However they are worded, all statements below give machine-learned estimates of the named method's results, not calculations or measurements. Some random noise has been added.

Method: ML-r2SCAN+rVV10; property: relaxed work of adhesion; structure: an interface holding 9.2e14 atoms/cm² of B between Cr(110) and sinoite-type Si2N2O(110) (remark: this method failed its lab check); value: about 2.3 J/m².
For a system consisting of an interface holding 5.6e14 atoms/cm² of F between Ni(001) and β-NaFeO2-type LiGaO2(010) (remark: this method failed a lab check: a work of adhesion's change between two substrates), the ML-r2SCAN+rVV10 relaxed interfacial work of separation is 1.6 J/m2.
According to ML-r2SCAN, the relaxed film-substrate work of separation for Mg(0001) on FeB-type TiB(101) with F impurities at 9.5e14 cm⁻² between them (remark: not checked against measurements) equals 2.1 J/m2.
With ML-r2SCAN, the work of separation (relaxed, with the impurity staying on whichever surface gives the lower energy) for the interface between Bi(0001) and rutile-type SiO2(110) containing 13.5 atoms of Si per square nanometre (remark: not checked against measurements) is 0.5 J/m².
Here the separation energy per unit area (after relaxation, impurity kept on the side that minimizes the energy) for Sn(100) deposited over Ti at 1.17 monolayer coverage on rock salt-type TaC(001) (remark: this method has passed no lab check, and failed one on pairs that react) is given by ML-r2SCAN+rVV10 as 3.39 J/m2.
Note on an interface holding an amount of F equivalent to 0.80 ML between CuAu(101) and Si-ended X1 oxyorthosilicate-type La2SiO5(010) (remark: not checked against measurements): work of separation (relaxed separated slabs minus the joined interface, per unit area, with the impurity on its preferred side) with ML-r2SCAN is 1.04 J/m².
For the Zn(0001)/Ta2C(01-12) (anti-CdI2 structure) boundary decorated with 9.9 atoms of Mg per square nanometre (remark: not checked against measurements), ML-r2SCAN gives the work of adhesion (energy per area to part the interface into relaxed surfaces, leaving the impurity where the energy is lower) as 1.8 J/m2.
With ML-r2SCAN+rVV10, the relaxed work of adhesion for MnP-type IrSi(011) covered first with 7.0e14 atoms/cm² of N and then with Ru(0001) (remark: this method has passed no lab check, and failed one on pairs that react) is 2.1 J/m².
If you need the relaxed separation work (lower of the values for leaving the impurity on the film or on the substrate) for a film of Ta(110) on GaN(10-10) (wurtzite structure) with 1.2e15 F atoms per square centimetre at the interface (remark: this method failed its lab check), ML-r2SCAN+rVV10 gives 0.5 J/m².
The ML-r2SCAN value of the relaxed work of separation (impurity left on the energetically preferred surface) for the Ru(0001)-on-rutile-type TiO2(110) interface carrying 10.5 atoms/nm² of Mg (remark: not checked against measurements) is 2.22 J/m2.
The impurity-modified work of separation for a film of RuAl(110) on ζ-Fe2N-type Mo2C(111) with O at 0.71 monolayer coverage at the interface (remark: this method has passed no lab check, and failed one on pairs that react), according to ML-r2SCAN+rVV10, is 1.80 J/m².
For the film-substrate work of separation (including relaxation, with the impurity remaining on the surface where it is more stable) of a film of Au(001) on baddeleyite-type HfO2(111) with an amount of C equivalent to 2/3 ML at the interface (remark: this method failed a lab check: a work of adhesion's change between two substrates), ML-r2SCAN+rVV10 yields 1.05 J/m².
System: NiAl(110) deposited over Cl at an areal density of 6.0 nm^-2 on rhombohedral oxyfluoride-type YOF(0001) (remark: not checked against measurements); functional: ML-r2SCAN; relaxed separation work (lower of the values for leaving the impurity on the film or on the substrate): about 0.0 J/m2.
The entry for Mo(110) in contact with ScB2(10-11) (aluminium diboride structure) across an interface containing N at a coverage of 3/4 ML (remark: this method has passed no lab check, and failed one on pairs that react) records the ML-r2SCAN+rVV10 interfacial work of separation as 3.9 J/m².
Within ML-r2SCAN+rVV10, the work of separation (relaxed separated slabs minus the joined interface, per unit area, with the impurity on its preferred side) for the interface between CuZn(110) and HfO2(111) (baddeleyite structure) containing 1.2e15 atoms/cm² of C (remark: this method failed a lab check: a work of adhesion's change between two substrates) comes to 0.3 J/m².
